Estimates, from a fitted model

compound | ML-estimated incompressibility [GPa]
FeSb: 84
Sr3Y2B6O15: 96
PSb: 42.0
In5Pb3: 37.7
NH4Sb4O6Br: 29.1
SrW3CO12: 75
Ti6HfPbC4: 165
Ga4SiC4 (No. 186): 155
CeMg2Se4: 49.6
NdK0.95Te0.4Se0.6F: 43.4
Zn2.99Y0.01Sb2: 51
Sr3(AsO4)2: 82
K6Ta2FeCuS10: 29.3
Mg23C6: 58
K2Ce(VO4)2: 47.1
Eu3CdSi2: 45.9
Mg2SiH2O5: 70
La4.5Ca0.5Ti5O17.05: 159
LiCdF3: 69
Ce0.93Gd0.07Ni3: 128
Rb2SeBr6 (No. 225): 16.1
AlCr3C2: 170
Ag3ClF2: 57
AlN5O14: 16.2
TiO0.04N0.96: 303
VFeReRu: 278
ZrC0.4Ge0.6: 160
AlTl2O4: 96
CsCuF3 (Pm-3m): 38.2
Sr9Sb8Mo2Se2S23: 35.8
TmAs12: 49.5
AgBr3 (No. 88): 16.8